A fitted model's guesses for materials that may not exist (not simulated directly):

crystalline Ir3La deposited on a-Al2O3 / ML-r²SCAN (remark: a learned potential made the glass; this method failed a lab check) / EWF: 3.94 eV
crystalline RuTa deposited on a-Al2O3 / ML-r²SCAN (remark: a learned potential made the glass; this method failed a lab check) / EWF: 4.24 eV